hexagonal SrP (101̄0)/orthorhombic Co₂Si (001) interface | ML-r²SCAN+rVV10 (remark: this method failed a lab check) | ideal work of separation 2.34 J/m²